Within ML-r²SCAN+rVV10, the 1L-Sb2Te3/WSi2(110) interface is found to have an energy per unit area to separate the interface into unrelaxed slabs of 1.38 J m⁻².
barium cobalt titanium nitride (BaCo2Ti2N) in I4/mmm, No. 139 was studied in ML-r²SCAN, where its estimated E_gap equals 0.00 eV.
Within ML-HSE, the point defect Dy_Zn in Zn2SeS in R3m, No. 160 (remark: further charges may be stable; 4f levels left out) is found to have a (0/+) defect level above the top of the valence band of 2.61 eV.
Within ML-r²SCAN, rubidium aluminum niobium oxide (Rb3AlNb2O6) in R-3m, No. 166 (temperature: 300) is found to have a r2SCAN-BTE orientationally averaged lattice thermal conductivity at 300 K in the isotopically pure limit of 10.8 W/mK.
Within ML-r²SCAN+rVV10, Pb(111) on NiSi(210) (MnP structure) (remark: this method failed a lab check) is found to have a work of separation (WoS) of 1.52 J m⁻².
Hf3O5 in P2/c was studied in ML-r²SCAN+U, where its estimated E_gap equals 0.62 eV.
Within ML-r²SCAN+rVV10, amorphous GeO2-Y2O3-HfO2-SiO2 (19.5 mol% HfO2, 18.4 mol% SiO2 and 14.9 mol% Y2O3, balance GeO2) (remark: a learned potential made the glass) is found to have an elastic modulus of 90 GPa.
Within ML-r²SCAN, Al2(CN2)3 in P63/mmc, No. 194 (remark: without LO-TO splitting) is found to have a top zone-centre optical mode of 2370 cm⁻¹.
Within ML-r²SCAN, potassium neptunium oxide (KNpO4) in P4/mmm, No. 123 is found to have an effective mass (holes) of 2.17 m_0.
Within ML-r²SCAN on a learned potential's paths, V_Ga migration in Y-Ti-Ga compound YTi2Ga4 in I4/mmm, No. 139 (path: the easiest) is found to have a migration barrier of 0.73 eV.
Within ML-r²SCAN with hybrid band edges, amorphous AlN on monolayer WS2 (remark: a learned potential made the glass; this method failed a lab check) is found to have a ΔEc (AlN minus WS2) of 1.16 eV.
The (10-14) facet of sodium hafnium titanium nitride (NaHfTi2N4) in R-3m, No. 166 was studied in ML-r²SCAN, where its electron work function equals 2.70 eV.
the P63mc CdSe(10-10)/R-3 ScCl3(0001) heterointerface was studied in ML-r²SCAN+rVV10 with HSE06 band edges, where its band offset VBM(CdSe) − VBM(ScCl3) equals 2.80 eV.
calcium ruthenium oxide (Ca2RuO5) in Pna21, No. 33 was studied in ML-r²SCANh, where its static relative permittivity equals 15.5.
hafnium zirconium silicide (HfZrSi2) in Cm, No. 8 was studied in ML-r²SCAN, where its estimated E_gap equals 0.00 eV.
Within ML-r²SCAN+U, with HSE06's ε∞, cesium sodium molybdenum oxide (CsNaMoO4) in F-43m, No. 216 is found to have a static relative permittivity of 5.48.
The (0001) facet of titanium zinc carbide (Ti5Zn2C3) in R-3m, No. 166 was studied in ML-GGA-PBEsol, where its γ_surf equals 1.84 J m⁻².
Within ML-r²SCAN with HSE06 band edges, the point defect Si_In in orthorhombic indium vanadate (remark: further charges may be stable) is found to have a (0/+) defect level above the top of the valence band of 3.70 eV.
Within ML-HSE06+SOC, AlxGa1−xP (x = 0.5625)/In0.0625Al0.625Ga0.3125As0.875Sb0.125 on a (001) GaAs substrate (remark: this method failed a lab check) is found to have a band offset CBM(In0.0625Al0.625Ga0.3125As0.875Sb0.125) − CBM(Al0.5625Ga0.4375P) of 0.39 eV.
Within ML-r²SCAN, Zr2Hf3Ni4 in C2 is found to have a formation energy per atom of -0.37 eV/atom.
GdCuAs2 in P4/nmm was studied in ML-r²SCAN, where its estimated E_gap equals 0.00 eV.
amorphous Ge0.25S0.75 was studied in an ML model of a learned potential, where its dens. equals 2.27 g/cc.
Ba4ZrSiSe8 in Pmc21 was studied in ML-r²SCAN+rVV10, where its estimated E_gap equals 1.64 eV.
Within ML-r²SCAN, the Mg-Cu-In compound Mg11Cu4In9 in Cmmm, No. 65 is found to have an ωp of 6.05 eV.